Machine-learning estimates, not calculations

* wurtzite GaN in P63mc, substitutional Ta on the Ga sublattice beside As in place of one N atom: estimated HSE06 energy lowering upon pairing, As_N(0) + Ta_Ga(+2) → As_N–Ta_Ga(+2) 0.13 eV
* sapphire (Al2O3), complex of substitutional chlorine on the oxygen sublattice and a tungsten atom occupying an aluminum site: estimated HSE06 pair binding energy for a Fermi level at the conduction band's bottom 2.06 eV
* C in Fd-3m, F occupying one C site as a nearest neighbour of Mg occupying one C site: surrogate HSE06 binding energy in the neutral charge state 6.88 eV
* β-Si3N4, In on Si's site next to S on N's site: ML-HSE06 pair binding energy at total charge -2 -0.03 eV
* diamond cubic Si in Fd-3m, interstitial Cr next to interstitial Na: estimated HSE06 association energy for Cr_i(+1) + Na_i(+1) → Cr_i–Na_i(+2) -0.18 eV
* monoclinic HfO2 in P21/c, Nb atom occupying a Hf site paired with interstitial Li: ML-predicted HSE06 defect-pair binding energy for Nb_Hf(-1) + Li_i(+1) → Nb_Hf–Li_i(0) 0.54 eV
* bulk 2H-WSe2, Zr on W's site next to interstitial Fe: estimated HSE06 stabilization energy of the pair in Zr_W(-2) + Fe_i(+1) → Zr_W–Fe_i(-1) 0.98 eV
* orthorhombic Si2N2O, nearest-neighbor pair of calcium in place of one silicon atom and a B_Si substitution: ML-HSE06 binding energy (positive if they attract) (Fermi level at the valence band's top) 1.38 eV
* zinc-blende InP in F-43m, C on the In sublattice immediately neighbouring one C atom in place of a host P atom: ML-HSE06 binding energy with pair and constituents neutral 2.1 eV
* α-quartz SiO2, first-neighbour pair formed by the Se_O substitutional defect and Zn on the Si sublattice: ML-estimated HSE06 binding energy for all-neutral constituents 4.07 eV
* wurtzite ZnO, Sn on the Zn site beside substitutional Ga on the Zn sublattice: surrogate HSE06 charge-conserving binding energy for Ga_Zn(+1) + Sn_Zn(+2) → Ga_Zn–Sn_Zn(+3) -0.85 eV
* α-quartz GeO2 in P3121, C_O-Y_Ge complex: surrogate HSE06 fixed-charge binding energy (q = -2) -0.77 eV